Output of a DFT surrogate for materials that may not exist

| Compound | Functional | Remark | Work of separation [J/m²] |
|---|---|---|---|
| Pm-3m LaCd(110) on P63/mmc Al5C3N(0001) | ML-r2SCAN+rVV10 | this method failed a lab check | 1.06 |
| R-3m NaInS2(10-14) on I4/mcm CoSn2(100) | ML-r2SCAN+rVV10 | this method failed a lab check | 0.58 |
| I-42m Cu2CdSnTe4(101) on P-4m2 Ga2AsP(112) [zincblende (110)] | ML-r2SCAN+rVV10 | this method failed a lab check | 0.73 |
| body-centered tetragonal In (001)/cubic CaSe (100) junction | ML-r2SCAN+rVV10 | this method failed a lab check | 0.51 |
| cubic FeCo (110)/fcc Hf (110) junction | ML-r2SCAN+rVV10 | this method failed a lab check | 4.09 |
| MAX-phase Ti<sub>2</sub>GaN (0001)/β-W (100) junction | ML-r2SCAN+rVV10 | this method failed a lab check | 5.75 |
| R3m NiS(11-20) on Cmc21 ZrGeTe4(010) | ML-r2SCAN+rVV10 | this method failed a lab check | 0.34 |
| I4/m Nb4N5(001) on P63/mmc Lu(0001) | ML-r2SCAN+rVV10 | this method failed a lab check | 3.27 |
| cubic ScPt<sub>3</sub> (100)/chalcopyrite-type CuPN<sub>2</sub> (101) junction | ML-r2SCAN+rVV10 | this method failed a lab check | 2.97 |
| rhombohedral Sb<sub>2</sub>Te<sub>2</sub>Se (0001)/zinc-blende AlSb (110) junction | ML-r2SCAN+rVV10 | this method failed a lab check | 0.22 |
| monoclinic Bi<sub>2</sub>O<sub>3</sub> (10-1)/cubic CdTe (110) junction | ML-r2SCAN+rVV10 | this method failed a lab check | 0.34 |
| fcc Rh (111)/bcc K (111) junction | ML-r2SCAN+rVV10 | this method failed a lab check | 1.51 |